At the ML-r²SCAN level, SrPdS3 (space group R3) shows a bulk modulus of 52 GPa.
At the ML-r2SCAN+rVV10 level, Al0.7Te0.3OxNy glass (N/(N+O) = 0.11) (remark: a learned potential made the glass) shows an average nearest-neighbor bond length of 1.873 Å.
At the ML-r²SCAN level, Sc8NiIn3 (space group P63mc) shows a bulk modulus of 71 GPa.
At the ML-r²SCAN level, Mg2ZrAlGaAu4 (space group Pm) shows a R at λ = 450 nm of 58.8 %.
According to ML-r2SCAN with spin–orbit coupling, SrCd(CO3)2 (space group P-1) has a conduction-band spin-splitting constant α of 0.0000 eV Å.
According to ML-r2SCAN+rVV10, CaZnMg2 (space group Immm) has a cohesive energy (E_coh) of 2.01 eV per atom.
At the ML-r²SCAN level, LuMg4Cu7 (space group P3m1) shows an ε2 at 633 nm of 11.4.
At the ML-r²SCAN level, Sr3Zn8Ge4 (space group Pnma) shows a 11 component of the elastic stiffness tensor in Voigt notation of 119 GPa.
According to ML-r²SCAN, BaGe3SiO9 (space group P-6c2) has a net magnetization of 0.000 μB/atom.
According to ML-r²SCAN, ZnMgSi2O6 (space group C2/c) has a Young's modulus E of 164 GPa.
At the ML-r2SCAN+rVV10 level, YCu5(10-10) grown on AlAs(110) shows a dipole-induced potential shift at the interface of -0.94 eV.
According to ML-r²SCAN, Zr6TaWC4 (space group C2/m) has a Re εr at 633 nm wavelength of 2.4.